1. monoclinic Cs2Si6As2P5 in C2/m, monoclinic: ML-r2SCAN+rVV10 G 19 GPa
2. Ga0.875Al0.125Sb/Ga0.6875Al0.3125Sb heterojunction on In0.375Al0.625Sb(001): ML-HSE06 + spin-orbit coupling (remark: this method failed a lab check) E_c(Al0.3125Ga0.6875Sb) - E_c(Al0.125Ga0.875Sb) 0.2 eV
3. tetragonal CaB2Te4(211) surface in I-4, tetragonal: ML-r2SCAN+rVV10 surface energy σ 0.4 J m⁻²
4. orthorhombic MgLa2O4 in Pnma, orthorhombic, magnesium vacancy migration, ion charge: 2, path: the easiest: ML-HSE06 on a learned potential's paths migration energy 1.2 eV
5. Fm-3m Co2FeGa(110) grown on Pnma NiSi(111): ML-r2SCAN+rVV10 (remark: this method failed a lab check) work of separation (WoS) 3.8 J m⁻²
6. triclinic ZrWTeO8 in P1, triclinic: ML-DFT-r2SCAN m_h* 4 mₑ
7. orthorhombic KRbTl8Br10 in Immm, orthorhombic: ML-r2SCAN+rVV10 predicted bandgap 2.7 eV
8. orthorhombic BaPdHoSe3 in Cmcm, orthorhombic: ML-DFT-HSE06 (remark: 4f levels left out) predicted bandgap 0.0 eV
9. amorphous Cu69Ca31 oxynitride with 73% N: ML-DFT-r2SCAN (remark: a learned potential made the glass) dielectric constant κ (static) 15
10. hexagonal Cu3Nb2N3S in P6_3/mmc, hexagonal: ML-DFT-r2SCAN resistivity ρ at 300 K 62 μΩ cm
11. Pnma NiGe(001)/P-3m1 Mg3Sb2(01-11), coincidence cell 2: ML-r2SCAN+rVV10 with HSE06 band edges (remark: this method failed a lab check) Φ_Bn 0.3 eV
12. In0.375Al0.625As0.9375Sb0.0625/AlSb heterojunction on GaAs(001): ML-HSE06 + spin-orbit coupling (remark: this method failed a lab check) E_c(AlSb) - E_c(In0.375Al0.625As0.9375Sb0.0625) -0.2 eV
13. K3La2GdSe3S3 in R3: ML-r2SCAN+rVV10 m_h* 1.5 mₑ
14. CoPd12Cu3 in Fm-3m: ML-DFT-r2SCAN plasma energy ħω_p 5.3 eV
15. tetragonal PtMo4 in I4/m, tetragonal: ML-DFT-r2SCAN G 107 GPa
16. Nb3Au2 in contact with InGaP2(001): ML-DFT-r2SCAN interface energy -0.1 J m⁻²
17. KNaSi2O5 in P-1, (1-20) surface: ML-r2SCAN+rVV10 surface energy σ 0.7 J m⁻²
18. BaZrN2 in P4/nmm, (201) surface: ML-r2SCAN+rVV10 surface energy σ 1.2 J m⁻²
19. orthorhombic V2N in Pbcn, orthorhombic: ML-DFT-r2SCAN average linear thermal expansion coefficient at 300 K 6 ppm/°C
20. monoclinic Sc3Se3S(100) surface in C2/m, monoclinic: ML-r2SCAN+rVV10 surface energy σ 0.7 J m⁻²
21. YAu in contact with Ga2AsSb(001): ML-DFT-r2SCAN interface energy -0.4 J m⁻²
22. NiZn7O8 in P3m1, Ni migration by the interstitial mechanism, charge: 2, path: the easiest: ML-HSE06 on a learned potential's paths migration energy 0.8 eV
23. melt-quenched amorphous (Ti0.47Te0.26Hf0.17Si0.1)O2: ML-DFT-r2SCAN (remark: a learned potential made the glass) dielectric constant κ (static) 20
24. monoclinic Si9H14Br2 in P2_1, monoclinic: ML-r2SCAN+rVV10 G 5 GPa
25. orthorhombic Y7AsS5 in Cmcm, orthorhombic, neutral yttrium vacancy defect (Vac_Y), Y-rich: ML-r2SCAN+rVV10 energy of formation 1.4 eV
26. amorphous S12Sb12Se44Te32: ML-DFT-HSE06 (remark: a learned potential made the glass) predicted band gap E_g excluding band-tail states 1.4 eV
27. CdMn(CO3)2 in Ama2: ML-r2SCAN+U formation energy per atom -1.7 eV atom⁻¹
28. tetragonal InGaSb2 in P-4m2, tetragonal, cobalt atom occupying a gallium lattice site (Co_Ga): an ML model of the study of a defect (r2SCAN+rVV10, against HSE06's band edges) (remark: further charges may be stable) defect formation energy for a midgap Fermi level, minimized over the allowed atomic chemical potentials 1.3 eV
29. triclinic Zr9Fe4B12Pb2N in P1, triclinic: ML-DFT-r2SCAN predicted bandgap 0.0 eV
30. amorphous Al51S40Ta9 oxynitride with 33% N: ML-DFT-r2SCAN (remark: a learned potential made the glass) energy of formation -2.1 eV atom⁻¹
31. ZrGe2O6 in C2/c, (110) surface, from the bulk band edges: ML-DFT-HSE06 ionization potential (IP) 8.7 eV
32. Ti2N in contact with ZnO(0001): ML-DFT-r2SCAN interface energy -2.8 J m⁻²